triclinic ordered In$_{0.25}$Al$_{0.75}$N (space group P-1), indium vacancy (V$_\text{In}$) diffusion, ion charge: 3, path: the easiest by ML-HSE06 on a learned potential's paths -> activation barrier for hopping 1.5 eV
BaTa2O6 (space group C2221), O migration by the vacancy mechanism, charge: -2, path: the easiest by ML-r2SCAN on a learned potential's paths -> activation barrier for hopping 0.9 eV
monoclinic RbSbB$_{2}$O$_{6}$ (space group Cc), oxygen vacancy (V$_\text{O}$) diffusion, ion charge: -2, path: the easiest by ML-r2SCAN on a learned potential's paths -> activation barrier for hopping 0.8 eV
orthorhombic MnCuZnP$_{2}$ (manganese copper zinc phosphide) (space group Immm), zinc vacancy (V$_\text{Zn}$) diffusion, path: the easiest by ML-r2SCAN+rVV10 on a learned potential's paths -> activation barrier for hopping 0.7 eV
orthorhombic ordered Ba$_{1.5}$Ca$_{0.5}$MgAs$_{4}$Ir$_{4}$ (space group Cmcm), As$_\text{i}$ migration, path: the easiest by ML-r2SCAN on a learned potential's paths -> activation barrier for hopping 0.8 eV
NaInSe2 (space group I-42d), Na migration by the vacancy mechanism, charge: 1, path: the easiest by ML-HSE06 on a learned potential's paths -> activation barrier for hopping 0.3 eV
monoclinic SrMn$_{2}$O$_{9}$P$_{2}$ (space group C2), strontium vacancy (V$_\text{Sr}$) diffusion, ion charge: 2, path: the easiest by ML-HSE06 on a learned potential's paths -> activation barrier for hopping 2.3 eV
Ba2Cu2PuS5 (space group Pnma), Ba migration by the vacancy mechanism, charge: 1, path: the easiest by ML-HSE06 on a learned potential's paths -> activation barrier for hopping 1.1 eV